Surrogate-model predictions

## R-3m B6P(10-11) on R-3m RbTmO2(10-14)
ML-r2SCAN+rVV10 results
ideal work of separation (W$_{sep}$): 1.38 J/m²

## ThS$_{2}$(100)/cubic GeTe(100)
ML-r2SCAN+rVV10 results
ideal work of separation (W$_{sep}$): 0.38 J/m²

## RuAl(100)/TaNi$_{2}$(001)
ML-r2SCAN+rVV10 results
ideal work of separation (W$_{sep}$): 5.07 J/m²

## fcc Co(111)/PrCd(111)
ML-r2SCAN+rVV10 results
ideal work of separation (W$_{sep}$): 2.89 J/m²

## Fm-3m Co(111) on Fd-3m PrMg2(111)
ML-r2SCAN+rVV10 results
ideal work of separation (W$_{sep}$): 3.11 J/m²

## Pm-3m ErMg(111) on I4/mmm NbGa3(101)
ML-r2SCAN+rVV10 results
ideal work of separation (W$_{sep}$): 2.99 J/m²

## trigonal La$_{2}$O$_{3}$(0001)/CaIn$_{2}$P$_{2}$(0001)
ML-r2SCAN+rVV10 results
ideal work of separation (W$_{sep}$): 0.88 J/m²

## Bi(01$\bar{1}$2)/FeAl$_{6}$(001)
ML-r2SCAN+rVV10 results
ideal work of separation (W$_{sep}$): 1.27 J/m²

## MgH$_{2}$(110)/BaZnO$_{2}$(01$\bar{1}$2)
ML-r2SCAN+rVV10 results
ideal work of separation (W$_{sep}$): 1.51 J/m²

## ZrSi(010)/cubic GaN(110)
ML-r2SCAN+rVV10 results
remark: this method failed a lab check: work of separation
ideal work of separation (W$_{sep}$): 1.82 J/m²

## NbB$_{2}$(0001)/MoB(001)
ML-r2SCAN+rVV10 results
ideal work of separation (W$_{sep}$): 5.74 J/m²

## B-terminated ScB$_{2}$(0001) with a CuAu(101) overlayer
ML-r2SCAN+rVV10 results
remark: this method has passed no lab check, and failed one on pairs that react
separation work: 3.4 J/m²

## P63/mmc Zr(10-10) on R-3m RbTbSe2(10-11)
ML-r2SCAN+rVV10 results
remark: this method failed a lab check: work of separation
ideal work of separation (W$_{sep}$): 1.39 J/m²

## LaRu$_{2}$(100)/fcc Co(100)
ML-r2SCAN+rVV10 results
ideal work of separation (W$_{sep}$): 3.56 J/m²

## FePd(001)/ScAl$_{3}$(100)
ML-r2SCAN+rVV10 results
ideal work of separation (W$_{sep}$): 3.76 J/m²

## Mo(111)/Sb(0001)
ML-r2SCAN+rVV10 results
ideal work of separation (W$_{sep}$): 2.78 J/m²

## Cr$_{2}$AlC(0001)/ZrNi$_{3}$(10$\bar{1}$0)
ML-r2SCAN+rVV10 results
ideal work of separation (W$_{sep}$): 5.07 J/m²

## Nb$_{3}$Se$_{4}$(11$\bar{2}$0)/tetragonal ZrO$_{2}$(001)
ML-r2SCAN+rVV10 results
remark: this method failed a lab check: work of separation
ideal work of separation (W$_{sep}$): 0.91 J/m²

## Fm-3m Ag(111) on Pm-3m LaSn3(100)
ML-r2SCAN+rVV10 results
ideal work of separation (W$_{sep}$): 1.55 J/m²

## Rh$_{2}$P(111)/HfSi(001)
ML-r2SCAN+rVV10 results
ideal work of separation (W$_{sep}$): 3.93 J/m²

## Ta$_{2}$Si(101)/SiO$_{2}$(110) [I$\bar{4}$2d]
ML-r2SCAN+rVV10 results
remark: this method failed a lab check: work of separation
ideal work of separation (W$_{sep}$): 2.32 J/m²

## Ni$_{3}$Se$_{2}$(10$\bar{1}$1)/LaCu$_{2}$(10$\bar{1}$1)
ML-r2SCAN+rVV10 results
ideal work of separation (W$_{sep}$): 1.8 J/m²

## I-42d MgGeAs2(100) on Pnma CuSbS2(001)
ML-r2SCAN+rVV10 results
ideal work of separation (W$_{sep}$): 0.82 J/m²

## NbSi$_{2}$(0001)/MgI$_{2}$(0001)
ML-r2SCAN+rVV10 results
remark: this method failed a lab check: work of separation
ideal work of separation (W$_{sep}$): 0.41 J/m²

## P-6m2 WC(10-11) on P-3m1 CaMg2As2(0001)
ML-r2SCAN+rVV10 results
remark: this method failed a lab check: work of separation
ideal work of separation (W$_{sep}$): 2.11 J/m²

## LaCu$_{2}$(10$\bar{1}$1)/Cu$_{3}$Ge(001)
ML-r2SCAN+rVV10 results
ideal work of separation (W$_{sep}$): 2.49 J/m²

## Ti$_{2}$GaN(10$\bar{1}$0)/MgSe$_{2}$(110)
ML-r2SCAN+rVV10 results
remark: this method failed a lab check: work of separation
ideal work of separation (W$_{sep}$): 1.89 J/m²

## P21/m ZrTe3(10-1) on P63/mmc Ru(10-10)
ML-r2SCAN+rVV10 results
ideal work of separation (W$_{sep}$): 2.54 J/m²

## SnF$_{3}$(110)/AgInSe$_{2}$(110)
ML-r2SCAN+rVV10 results
ideal work of separation (W$_{sep}$): 0.33 J/m²

## LaSe(100)/LiO(10$\bar{1}$2)
ML-r2SCAN+rVV10 results
remark: this method failed a lab check: work of separation
ideal work of separation (W$_{sep}$): 3.99 J/m²

## Nd$_{2}$O$_{2}$S(0001)/Rb$_{2}$P$_{3}$(111)
ML-r2SCAN+rVV10 results
ideal work of separation (W$_{sep}$): 0.42 J/m²

## R-3m Ti5Al2C3(0001) on Fd-3m HfMo2(110)
ML-r2SCAN+rVV10 results
ideal work of separation (W$_{sep}$): 3.98 J/m²